Rough figures, taken from calculations and perturbed at random

Task: estimate the approximate HSE06 result for N on O's site next to Ti on Mg's site in rock-salt MgO.
Answer: distance of the 0/-1 level below the conduction band 0.14 eV

Q: What does approximate HSE06 give for Be on B's site next to a vacancy of B in cubic BAs (F-43m)?
A: The -2/-3 thermodynamic level below the CBM is 0.33 eV.